Surrogate-model predictions for materials that may not exist.

## amorphous SiYOxNy (Si:Y = 55:45, O:N = 60:40)
ML-r²SCAN results
remark: a learned potential made the glass
estimated gap with tail states: 3.44 eV

## amorphous Si94Au6 oxide
ML-HSE results
remark: a learned potential made the glass
estimated gap with tail states: 5.76 eV

## amorphous As0.14Sb0.36Te0.09Se0.41
ML-HSE results
remark: a learned potential made the glass
estimated gap without tail states: 1.64 eV

## amorphous Te0.12S0.88
ML-HSE results
remark: a learned potential made the glass
estimated gap without tail states: 2.60 eV